Learned estimates of DFT results for materials that may not exist:

Crystal & Functional & Remark & Effective work function [eV] \\
\hline
crystalline Sr$_3$YC$_4$/amorphous Al$_2$O$_3$ interface, with 4.5 O/nm² at the interface & ML-r2SCAN & a learned potential made the glass; this method failed a lab check & 3.3 \\